Machine-learning estimates, not calculations

ML-estimated HSE06 run on alpha-quartz SiO2 in P3221, S on O's site next to interstitial F (remark: shallow levels aren't counted) finished: transition level above valence band (+3/+2) = 0.12 eV
estimated HSE06 run on zinc-blende ZnS in F-43m, As on Zn's site next to F on S's site (remark: shallow levels aren't counted) finished: transition level above valence band (+1/0) = 1.43 eV
ML-HSE06 run on cubic In2O3, pair made of nitrogen replacing oxygen and a vanadium interstitial defect (remark: shallow levels aren't counted) finished: transition level above valence band (+4/+2) = 0.58 eV
ML-predicted HSE06 run on sinoite (Si2N2O), carbon-sulfur pair (C_N–S_N) (remark: shallow levels aren't counted) finished: transition level above valence band (0/-2) = 5.62 eV
ML-estimated HSE06 run on 4H-SiC in P63mc, No. 186, beryllium-zinc pair (Be_Si–Zn_Si) (remark: shallow levels aren't counted) finished: transition level above valence band (-2/-3) = 1.58 eV
estimated HSE06 run on β-Ga2O3, sulfur-selenium pair (S_O–Se_O) (remark: shallow levels aren't counted) finished: transition level above valence band (+2/0) = 1.92 eV
ML-HSE06 run on alpha-Al2O3 in R-3c, No. 167, chlorine-oxygen pair (Cl_i–O_i) (remark: shallow levels aren't counted) finished: transition level above valence band (-1/-2) = 4.6 eV
ML-estimated HSE06 run on Si, bismuth-potassium pair (Bi_Si–K_i) (remark: shallow levels aren't counted) finished: transition level above valence band (+2/0) = 0.91 eV
surrogate HSE06 run on h-BN, Cu incorporated on the B sublattice next to Ge incorporated on the B sublattice (remark: shallow levels aren't counted) finished: transition level above valence band (0/-1) = 2.2 eV
ML-predicted HSE06 run on Ge, niobium-carbon pair (Nb_Ge–C_i) (remark: shallow levels aren't counted) finished: transition level above valence band (+1/0) = 0.34 eV
ML-predicted HSE06 run on AlN, bromine-tellurium pair (Br_N–Te_N) (remark: shallow levels aren't counted) finished: transition level above valence band (+3/+1) = 3.83 eV
estimated HSE06 run on o-HfO2 in Pca21, No. 29, yttrium-nitrogen pair (Y_Hf–N_i) (remark: shallow levels aren't counted) finished: transition level above valence band (0/-2) = 2.78 eV
estimated HSE06 run on wurtzite GaN in P63mc, Na on Ga's site next to interstitial Fe (remark: shallow levels aren't counted) finished: transition level above valence band (0/-1) = 1.91 eV
ML-predicted HSE06 run on ordered Hf0.5Zr0.5O2 in Pc, No. 7, lanthanum-vacancy pair (La_Zr–V_Zr), alloy with ordered site occupancy (remark: shallow levels aren't counted) finished: transition level above valence band (-1/-2) = 1.84 eV
surrogate HSE06 run on cubic Sc2O3 in Ia-3, interstitial Co next to interstitial H (remark: shallow levels aren't counted) finished: transition level above valence band (+4/+3) = 0.88 eV
estimated HSE06 run on rutile SnO2, antimony-scandium pair (Sb_Sn–Sc_Sn) (remark: shallow levels aren't counted) finished: transition level above valence band (+1/0) = 0.46 eV
estimated HSE06 run on MgO, iron-gallium pair (Fe_Mg–Ga_Mg) (remark: shallow levels aren't counted) finished: transition level above valence band (-1/-2) = 6.41 eV
ML-predicted HSE06 run on cubic diamond (C), oxygen-nitrogen pair (O_C–N_i) (remark: shallow levels aren't counted) finished: transition level above valence band (0/-1) = 3.89 eV
ML-HSE06 run on ZnO, copper-antimony pair (Cu_Zn–Sb_Zn) (remark: shallow levels aren't counted) finished: transition level above valence band (+3/+2) = 1.27 eV
ML-estimated HSE06 run on hexagonal La2O3 in P-3m1, No. 164, sulfur-tantalum pair (S_O–Ta_La) (remark: shallow levels aren't counted) finished: transition level above valence band (0/-2) = 4.96 eV
ML-HSE06 run on anatase TiO2 in I41/amd, No. 141, phosphorus-vacancy pair (P_O–V_Ti) (remark: shallow levels aren't counted) finished: transition level above valence band (+1/-1) = 3.25 eV
ML-estimated HSE06 run on CuAu-type In0.5Ga0.5As, rhenium-silicon pair (Re_In–Si_Ga), alloy with ordered site occupancy (remark: shallow levels aren't counted) finished: transition level above valence band (+2/+1) = 0.27 eV
estimated HSE06 run on cuprite (Cu2O), copper-scandium pair (Cu_O–Sc_Cu) (remark: shallow levels aren't counted) finished: transition level above valence band (+2/+1) = 0.29 eV
ML-predicted HSE06 run on rhombohedral perovskite AlLaO3, silicon-tin pair (Si_O–Sn_La) (remark: shallow levels aren't counted) finished: transition level above valence band (+5/+3) = 2.21 eV
ML-HSE06 run on monoclinic ZrO2 in P21/c, C on O's site next to interstitial Li (remark: shallow levels aren't counted) finished: transition level above valence band (+7/+5) = 2.31 eV
ML-predicted HSE06 run on 2H-WSe2, niobium-niobium pair (Nb_W–Nb_W) (remark: shallow levels aren't counted) finished: transition level above valence band (-1/-2) = 0.39 eV
ML-HSE06 run on hexagonal GeO2, arsenic-hafnium pair (As_Ge–Hf_Ge) (remark: shallow levels aren't counted) finished: transition level above valence band (+1/-1) = 4.23 eV
ML-predicted HSE06 run on β-Si3N4 in P63/m, No. 176, oxygen-sodium pair (O_N–Na_i) (remark: shallow levels aren't counted) finished: transition level above valence band (+2/0) = 2.8 eV
ML-estimated HSE06 run on ZnGaInO4 in P2/m, No. 10, beryllium-manganese pair (Be_i–Mn_i), alloy with ordered site occupancy (remark: shallow levels aren't counted) finished: transition level above valence band (+2/+1) = 2.89 eV
ML-predicted HSE06 run on cubic Y2O3 in Ia-3, No. 206, cobalt-manganese pair (Co_i–Mn_i) (remark: shallow levels aren't counted) finished: transition level above valence band (0/-1) = 5.08 eV
surrogate HSE06 run on cubic CaF2, gallium-hydrogen pair (Ga_F–H_i) (remark: shallow levels aren't counted) finished: transition level above valence band (+1/0) = 4.79 eV
ML-predicted HSE06 run on GaAs, lithium-nitrogen pair (Li_i–N_i) (remark: shallow levels aren't counted) finished: transition level above valence band (+1/0) = 0.19 eV